Compound	Theory	Remark	Young's modulus (Y) [GPa]
amorphous TiO2-doped HfO2 (9 mol% TiO2)	ML-r2SCAN+rVV10	a learned potential made the glass	149